Properties predicted by machine learning for possibly hypothetical materials (not simulated directly)

| crystal | method | remark | p-type Schottky barrier [eV] |
|---|---|---|---|
| MgAu on α-Ga2O3(0001) | ML-r²SCAN with HSE06 band edges | this method failed a lab check | 4.4 |